1. Ni(001)–TiSi-terminated Mn5Si3-type Ti5Si3(0001) interface: ML-r2SCAN+rVV10 (remark: this method failed a lab check) work of separation W_sep 4.57 J/m²
2. Cd(0001)–orthorhombic perovskite-type LaInO3(001) interface: ML-r2SCAN+rVV10 (remark: this method failed a lab check) work of separation W_sep 0.77 J/m²
3. Au(001) on N-ended Ti3AlN(001) (antiperovskite structure): ML-r2SCAN+rVV10 (remark: this method failed a lab check) work of separation W_sep 2.83 J/m²
4. Ag(001)–scheelite-type CaWO4(001) interface: ML-r2SCAN+rVV10 (remark: this method failed a lab check) work of separation W_sep 0.47 J/m²
5. Na(110)–SiO2(0001) (quartz type) interface: ML-r2SCAN+rVV10 (remark: this method failed a lab check) work of separation W_sep 0.19 J/m²
6. TiAl(101)–B-terminated rhombohedral MoB2-type MoB2(0001) interface: ML-r2SCAN+rVV10 (remark: this method failed a lab check) work of separation W_sep 4.59 J/m²
7. CuPd(110)–V-terminated 211 MAX-type V2AlC(0001) interface: ML-r2SCAN+rVV10 (remark: this method failed a lab check) work of separation W_sep 4.87 J/m²
8. Na(110)–matlockite-type BiOCl(001) interface: ML-r2SCAN+rVV10 (remark: this method failed a lab check) work of separation W_sep 0.46 J/m²
9. Pd(001) on LaInO3(001) (orthorhombic perovskite structure): ML-r2SCAN+rVV10 (remark: this method failed a lab check) work of separation W_sep 1.73 J/m²
10. W(110)–CrB-type TaB(101) interface: ML-r2SCAN+rVV10 (remark: this method failed a lab check) work of separation W_sep 5.09 J/m²
11. Tl(0001)–X2 oxyorthosilicate-type Y2SiO5(−111) interface: ML-r2SCAN+rVV10 (remark: this method failed a lab check) work of separation W_sep 0.58 J/m²
12. Re(0001)–YB-terminated aluminium diboride-type YB2(11−21) interface: ML-r2SCAN+rVV10 (remark: this method failed a lab check) work of separation W_sep 3.78 J/m²
13. Ag(111)–GeO2(110) (rutile type) interface: ML-r2SCAN+rVV10 (remark: this method failed a lab check) work of separation W_sep 1.02 J/m²
14. NiAl(110)–orthorhombic perovskite-type YAlO3(001) interface: ML-r2SCAN+rVV10 (remark: this method failed a lab check) work of separation W_sep 1.48 J/m²
15. Li(110) on Sr-ended SrHfO3(101) (orthorhombic perovskite structure): ML-r2SCAN+rVV10 (remark: this method failed a lab check) work of separation W_sep 0.96 J/m²
16. Al(001)–C(110) (diamond type) interface: ML-r2SCAN+rVV10 (remark: this method failed a lab check) work of separation W_sep 4.03 J/m²